At the ML-r2SCAN+rVV10 with HSE06 band edges level, a SrSe(100) (Fm-3m)/Si(100) (Fd-3m) junction, coincidence cell 4 shows a valence-band offset (SrSe minus Si) of -1.6 eV.

According to ML-r2SCAN with HSE06 band edges, InAlP2(001) covered by MoIr (remark: this method failed a lab check) has an electron barrier height of 1.1 eV.

At the ML-DFT-r2SCAN level, Zn2TaN3 [C2/m] shows a formation enthalpy of -0.6 eV atom⁻¹.

At the ML-DFT-HSE06 level, AsO2F [P6/mmm] shows an estimated E_gap of 3.9 eV.

According to ML-DFT-r2SCAN, the TlBa/a-SiO2 interface (remark: a learned potential made the glass) has a work of separation W_sep without relaxation of 1.8 J/m2.

According to ML-DFT-r2SCAN, In15BiAs3Se9 [R3m] has a bulk modulus K of 32 GPa.

At the ML-DFT-r2SCAN level, PrCoBC [P4/nmm] shows a formation enthalpy of -0.3 eV atom⁻¹.

At the ML-DFT-r2SCAN level, Sr2Pt4In3 [Cmce] shows an elastic shear modulus of 29 GPa.

According to ML-DFT-r2SCAN, the Ra2AgO4 (001) surface [I4/mmm] has a specific surface energy of 0.4 J/m2.

According to ML-r2SCAN+U+rVV10, the (100) facet of HfVO4(OLi) [P-1] has an IP of 7.5 eV.

According to ML-HSE06 with spin–orbit coupling, the AlAs0.5Sb0.5–AlAs0.5Sb0.5 heterointerface on a (001) GaAs substrate (remark: this method failed a lab check) has a valence-band offset (first layer minus the second layer) of 0.0 eV.

According to ML-HSEsol, Tl5NdSe4 [C2/m] (remark: without LO-TO splitting) has a top zone-centre optical mode of 151 cm⁻¹.

According to ML-r2SCAN with HSE06's shift, non-crystalline zirconium germanium oxide (Zr0.93Ge0.07O2) (remark: a learned potential made the glass; this method failed a lab check) has an estimated optical band gap (Tauc) of 5.1 eV.

At the ML-r2SCAN+rVV10 with HSE06 band edges level, Pd(111) on a NaF(110) substrate shows an electron barrier height of 4.3 eV.

At the ML-DFT-r2SCAN level, the (151) surface of NaNiNpS3 [Cmcm] shows a specific surface energy of 0.5 J/m2.

According to ML-r2SCAN with HSE06 band edges, SiGe(110) covered by Nb3Sb (remark: this method failed a lab check) has an electron barrier height of 0.6 eV.

According to ML-r2SCAN+rVV10, non-crystalline Ge–Si–Sb–Te (50 at.% Ge, 2 at.% Si, 5 at.% Sb and 43 at.% Te) (remark: a learned potential made the glass) has a modulus of elasticity in tension of 33 GPa.

According to ML-DFT-r2SCAN, Ca6AgIn2 [P-3m1] has a formation enthalpy of -0.3 eV atom⁻¹.

At the ML-r2SCAN+rVV10 level, non-crystalline Ta–Si–N (83 at.% Ta, 10 at.% Si and 7 at.% N, 2.626 g/cm3) (remark: a learned potential made the glass) shows a modulus of elasticity in tension of 217 GPa.

According to ML-r2SCAN+rVV10, NiAgSb [P21/m] has a formation enthalpy of -0.1 eV atom⁻¹.

According to ML-DFT-r2SCAN, LaSiF7 [P21/m] has a low-frequency dielectric constant of 7.

According to ML-DFT-r2SCAN, Ba7CeHfPd3O17 [C2/m] has an ion-clamped dielectric constant (r²SCAN) of 5.1.

At the ML model of a dielectric-dependent hybrid with spin–orbit coupling level, the NaTaO3–YAl0.25In0.75O3 heterointerface on a (001) KTaO3 substrate (remark: this method failed a lab check) shows a valence-band offset (NaTaO3 minus YAl0.25In0.75O3) of -0.2 eV.

According to ML-r2SCAN+rVV10, Pb2Hf2Ge11O30 [C2/m] has an average electron effective mass of 0.3 m_0.